Machine-learning estimates, not calculations

estimated r2SCAN+rVV10 run on film of cubic V3Ge(100) on tetragonal Co2B(101) finished: work per unit area to separate the interface into two free surfaces = 4.6 J/m²
estimated r2SCAN+rVV10 run on film of trigonal TiS2(0001) on cubic GeTe(100) finished: work per unit area to separate the interface into two free surfaces = 0.4 J/m²
estimated r2SCAN+rVV10 run on film of orthorhombic Cu2GeTe3(010) on monoclinic Ba2ZnO3(001) (remark: this method failed a lab check: work of separation) finished: work per unit area to separate the interface into two free surfaces = 0.9 J/m²
estimated r2SCAN+rVV10 run on film of cubic Mo3Ga(110) on fcc Al(100) finished: work per unit area to separate the interface into two free surfaces = 4.6 J/m²
estimated r2SCAN+rVV10 run on ZrSi(210) (FeB structure)/Os(0001) interface (remark: this method has passed no lab check, and failed one on pairs that react) finished: reversible work per unit area to separate the interface into two free surfaces = 3.9 J/m²
estimated r2SCAN+rVV10 run on film of cubic LuPd(100) on C15 NdMg2(110) finished: work per unit area to separate the interface into two free surfaces = 2.5 J/m²
estimated r2SCAN+rVV10 run on film of rhombohedral NiS(10-11) on CaCu5-type ThIr5(11-21) finished: work per unit area to separate the interface into two free surfaces = 2.9 J/m²
estimated r2SCAN+rVV10 run on Fm-3m Ag(111) on Pnma ZrPtGe(101) finished: work per unit area to separate the interface into two free surfaces = 2.2 J/m²
estimated r2SCAN+rVV10 run on Re-terminated ReB2(0001) (rhenium diboride structure)/Re(0001) interface (remark: this method has passed no lab check, and failed one on pairs that react) finished: reversible work per unit area to separate the interface into two free surfaces = 5.9 J/m²
estimated r2SCAN+rVV10 run on Nb-terminated NbB2(0001) (aluminium diboride structure)/La(001) interface (remark: this method has passed no lab check, and failed one on pairs that react) finished: reversible work per unit area to separate the interface into two free surfaces = 2.9 J/m²
estimated r2SCAN+rVV10 run on film of hexagonal PdTe(10-10) on tetragonal Pr2O2Te(103) (remark: this method failed a lab check: work of separation) finished: work per unit area to separate the interface into two free surfaces = 0.6 J/m²
estimated r2SCAN+rVV10 run on film of cubic ZrMo2(111) on monoclinic Ta2Te3(20-1) finished: work per unit area to separate the interface into two free surfaces = 1.8 J/m²